NbAu2 on ZnS(001); ML-r2SCAN with HSE06 band edges (remark: this method failed a lab check); barrier height ΦBn 1.29 eV
CoPt3/ZnO(0001); ML-r2SCAN with HSE06 band edges (remark: this method failed a lab check); barrier height ΦBn 0.97 eV
LaC2/AlGaAs2(110); ML-r2SCAN with HSE06 band edges (remark: this method failed a lab check); barrier height ΦBn 0.69 eV
ScRh/AlGaSb2(001); ML-r2SCAN with HSE06 band edges (remark: this method failed a lab check); barrier height ΦBn 0.39 eV
Y5Ge3 on c-BN(001); ML-r2SCAN with HSE06 band edges (remark: this method failed a lab check); barrier height ΦBn 3.31 eV
HfZn2/Si(110), with segregated Ge; ML-r2SCAN with HSE06 band edges (remark: this method failed a lab check); barrier height ΦBn 0.36 eV
V2H/ZnO(000-1); ML-r2SCAN with HSE06 band edges (remark: this method failed a lab check); barrier height ΦBn 0.15 eV
NbCrN on GaN(000-1); ML-r2SCAN with HSE06 band edges (remark: this method failed a lab check); barrier height ΦBn 0.89 eV
ZrCu5/Si(111); ML-r2SCAN with HSE06 band edges (remark: this method failed a lab check); barrier height ΦBn 0.34 eV
ZrB2 on GaN(000-1); ML-r2SCAN with HSE06 band edges (remark: this method failed a lab check); barrier height ΦBn -0.08 eV
Sc3CoC4/InAlAs2(110); ML-r2SCAN with HSE06 band edges (remark: this method failed a lab check); barrier height ΦBn 0.34 eV
ErAs/ZnO(0001); ML-r2SCAN with HSE06 band edges (remark: this method failed a lab check; 4f levels left out); barrier height ΦBn -0.68 eV
TiGa3 on AlGaN2(000-1); ML-r2SCAN with HSE06 band edges (remark: this method failed a lab check); barrier height ΦBn 1.33 eV
Tb/GaN(000-1); ML-r2SCAN with HSE06 band edges (remark: this method failed a lab check; 4f levels left out); barrier height ΦBn 0.38 eV
Zr2Si on AlN(0001); ML-r2SCAN with HSE06 band edges (remark: this method failed a lab check); barrier height ΦBn 2.48 eV
ZrCu5 on Ge(110); ML-r2SCAN with HSE06 band edges (remark: this method failed a lab check); barrier height ΦBn 0.43 eV
Ti3Au/GaN(000-1); ML-r2SCAN with HSE06 band edges (remark: this method failed a lab check); barrier height ΦBn 0.64 eV
Hf5Si3 on Si(001), with segregated Mg; ML-r2SCAN with HSE06 band edges (remark: this method failed a lab check); barrier height ΦBn 0.30 eV
TiCr2/c-BN(001); ML-r2SCAN with HSE06 band edges (remark: this method failed a lab check); barrier height ΦBn 3.20 eV
Pt3Zn on Si(110); ML-r2SCAN with HSE06 band edges (remark: this method failed a lab check); barrier height ΦBn 0.67 eV
Zr2Rh/Si(110), with segregated H; ML-r2SCAN with HSE06 band edges (remark: this method failed a lab check); barrier height ΦBn 0.37 eV
PtSb/F-terminated diamond(110); ML-r2SCAN with HSE06 band edges (remark: this method failed a lab check); barrier height ΦBn 1.00 eV
ScNi/Si(110); ML-r2SCAN with HSE06 band edges (remark: this method failed a lab check); barrier height ΦBn 0.30 eV
NiB/Si(111), with segregated Mg; ML-r2SCAN with HSE06 band edges (remark: this method failed a lab check); barrier height ΦBn 0.51 eV
Zr2Si on diamond(110); ML-r2SCAN with HSE06 band edges (remark: this method failed a lab check); barrier height ΦBn 4.29 eV
ScAu/InGaP2(001); ML-r2SCAN with HSE06 band edges (remark: this method failed a lab check); barrier height ΦBn 0.57 eV
Mo5Si3/GaN(10-10); ML-r2SCAN with HSE06 band edges (remark: this method failed a lab check); barrier height ΦBn 0.84 eV
Ag3Sn/AlN(0001); ML-r2SCAN with HSE06 band edges (remark: this method failed a lab check); barrier height ΦBn 2.04 eV
Hf3Ge2/SiGe(100); ML-r2SCAN with HSE06 band edges (remark: this method failed a lab check); barrier height ΦBn 0.53 eV
VPd2/SiGe(100); ML-r2SCAN with HSE06 band edges (remark: this method failed a lab check); barrier height ΦBn 0.75 eV
VPd3/AlAs(001); ML-r2SCAN with HSE06 band edges (remark: this method failed a lab check); barrier height ΦBn 0.97 eV
Cu2As/O-terminated diamond(100); ML-r2SCAN with HSE06 band edges (remark: this method failed a lab check); barrier height ΦBn 2.94 eV